Estimates for ideal, clean interfaces

crystal	method	remark	result
Fd-3m LiGa(111) on Fm-3m Ag(111)	ML-estimated r2SCAN+rVV10	-	work of separation (WoS) 1.26 J/m2
ε-Ni3N (10-11)/monoclinic Pt3Si (110) interface	ML-estimated r2SCAN+rVV10	-	work of separation (WoS) 4 J/m2
F-43m AlAs(110) on I4/mmm Cs2HgO2(110)	ML-estimated r2SCAN+rVV10	-	work of separation (WoS) 0.48 J/m2
orthorhombic perovskite GdGaO3 (001)/cubic GaP (110) interface	ML-estimated r2SCAN+rVV10	-	work of separation (WoS) 1.54 J/m2
tetragonal Zr2Si (001)/cubic V3Ge (100) interface	ML-estimated r2SCAN+rVV10	-	work of separation (WoS) 4.23 J/m2
cementite-type Cr3C (011)/hexagonal Re (10-10) interface	ML-estimated r2SCAN+rVV10	-	work of separation (WoS) 6.1 J/m2
tetragonal MoO2 (100)/orthorhombic NiSi (001) interface	ML-estimated r2SCAN+rVV10	-	work of separation (WoS) 1.78 J/m2
I4/mmm Pt2Si(100) on Pm-3m SrZrO3(100)	ML-estimated r2SCAN+rVV10	this method failed a lab check: work of separation	work of separation (WoS) 1.23 J/m2
tetragonal BaSrTi2O6 (110) [perovskite (100)]/cubic AlAs (110) interface	ML-estimated r2SCAN+rVV10	-	work of separation (WoS) 1.02 J/m2
hexagonal Al5C3N (0001)/orthorhombic GeS (100) interface	ML-estimated r2SCAN+rVV10	-	work of separation (WoS) 0.47 J/m2
full-Heusler Co2FeAl (111)/anti-K2NiF4-type Ca4Bi2O (001) interface	ML-estimated r2SCAN+rVV10	this method failed a lab check: work of separation	work of separation (WoS) 1.57 J/m2
cubic AuZn (110)/cubic MgAu (110) interface	ML-estimated r2SCAN+rVV10	-	work of separation (WoS) 2.38 J/m2
cubic TiRu (110)/trigonal Ag2BaS2 (0001) interface	ML-estimated r2SCAN+rVV10	this method failed a lab check: work of separation	work of separation (WoS) 1.65 J/m2
Sb (0001)/Ca-terminated CaTiO3 (010) (orthorhombic perovskite type) interface	ML-estimated r2SCAN+rVV10	this method failed a lab check: a work of adhesion's change between two substrates	interfacial cleavage energy 0.4 J/m2
cubic MgPd (100)/trigonal BiPO4 (10-10) interface	ML-estimated r2SCAN+rVV10	this method failed a lab check: work of separation	work of separation (WoS) 1.72 J/m2
monoclinic ZrTe3 (001)/cubic HfW2 (100) interface	ML-estimated r2SCAN+rVV10	-	work of separation (WoS) 2.33 J/m2